# Output of a DFT surrogate for possibly hypothetical materials (not calculations)

We ran ML-r²SCAN+rVV10 on YSc3Rh4Te4 [P-43m, no. 215] and found that its predicted band-gap energy is 0.7 eV.
When CdTe(001) with a ScNiGa2 overlayer is calculated with ML-r²SCAN with HSE06 band edges (remark: this method failed a lab check), the φ_Bn is 0.3 eV.
We ran ML-r²SCAN on Ti4Al4VInCo4 [R3, no. 146] and found that its formation energy per atom is -0.4 eV per atom.
When amorphous SiO2/HfO2 with an oxide layer of 75% In and 25% Ga is calculated with ML-r²SCAN (remark: a learned potential made the glass; this method failed a lab check; the HfO2 is largely crystalline), the ΔV_th is -0.11 V.
When melt-quenched amorphous Si-K-O (cation ratio Si:K = 66:34) is calculated with ML-r²SCAN with HSE06's shift (remark: a learned potential made the glass; this method failed a lab check), the predicted E_g (Tauc) is 6.0 eV.
When the Hf3Ta–amorphous HfO2 interface, with 4.5 interfacial O atoms per nm² is calculated with ML-r²SCAN (remark: a learned potential made the glass; this method failed a lab check), the Φ_m,eff is 3.5 eV.
When a (011)-oriented surface of CaIn2Se4 [Cccm, no. 66] is calculated with ML-r²SCAN+rVV10, the ionisation energy is 6.4 eV.
We ran ML-r²SCAN on CdS(000-1) with a PdSn4 overlayer and found that its interfacial energy is 0.5 J/m2.
We ran ML-r²SCAN+U on Ni2Ga2O5 [P-3m1, no. 164] and found that its electron effective mass is 0.3 m₀.
When a (100)-oriented surface of Sr4Pr6In4Ga5Ni6 [Immm, no. 71] is calculated with ML-RPBE, the DFT-RPBE adsorption energy E_ads of N is -1.1 eV.
We ran ML-HSE06 on the (100) surface of MgTa2O6 [Pnma] (from the bulk band edges) and found that its ionisation energy is 9.0 eV.
We ran ML-r²SCAN+rVV10 on KNa2InPbO4 [C2/m] and found that its hole effective mass is 2.5 m₀.
When melt-quenched amorphous Si22.3B20.6O20.6N36.6 is calculated with ML-r²SCAN+rVV10 (remark: a learned potential made the glass), the per-atom formation energy is -1.5 eV per atom.
We ran ML-r²SCAN on the (112) surface of ScIr4Zn8 [I4/mmm] and found that its work function Φ is 4.3 eV.
When Ca2SnO4 [Pbam, no. 55] is calculated with ML-HSE06 (remark: without LO-TO splitting), the highest phonon wavenumber at q = 0 (without LO–TO splitting) is 634 cm^-1.
We ran ML-r²SCAN on the Re_Mo + Mo_Re antisite pair in MoReSi2 [P-6m2, no. 187] (charge: 0) and found that its total energy change on exchanging the positions of two nearby atoms is 0.0 eV.